Throughout this document, values are a machine-learned model's estimates of what the named functional would produce, not calculations or measurements. Some random noise has been added.

Q: What is the estimated HSE06 hybrid DFT binding energy (energy released when two neutral defects form a neutral pair) for a complex of Mg on the W sublattice and substitutional Ni on the W site at nearest-neighbour separation in ML WSe2? A: 1.4 eV.
For the pairing energy (neutral pair from neutral constituents, positive means attraction) of Cl on C's site next to interstitial F in 4H-SiC (P63mc), estimated HSE06 hybrid DFT yields 3.82 eV.
As for a B_Si-Cd_Si pair in β-Si3N4 (P6_3/m), the binding energy (positive if they attract) (between neutral defects) with estimated HSE06 hybrid DFT comes out at about 0.9 eV.
The table lists the estimated HSE06 hybrid DFT binding energy (positive if they attract) (between neutral defects) for the complex formed by a Pt interstitial defect and substitutional Fe on the Zr site in zircon (ZrSiO4) as about 7.5 eV.
In the case of a Mo-site vacancy neighboring a Na interstitial in molybdenite (MoS2) (P63/mmc), the binding energy (positive if they attract) (between neutral defects) from estimated HSE06 hybrid DFT is 1.8 eV.
In the estimated HSE06 hybrid DFT description of the nearest-neighbour configuration of an extra Al atom on the monolayer and one Sc atom adsorbed on the sheet in ML MoTe2, the pairing energy (isolated neutral defects minus neutral pair, positive if bound) is 2.41 eV.
[estimated HSE06 hybrid DFT] The binding energy (positive if they attract) (between neutral defects) for a complex of a Ni interstitial defect and a S atom occupying a Te lattice site in CdTe is 0.4 eV.
